Machine-learning estimates:

When the SrZrO3–KTaxSb1−xO3 (x = 0.5) heterointerface (substrate: KTa0.5Sb0.5O3(001)) is calculated with an ML model of a dielectric-dependent hybrid + spin-orbit coupling (remark: this method failed a lab check), the barrier height for holes going from SrZrO3 to KTa0.5Sb0.5O3 is 0.18 eV.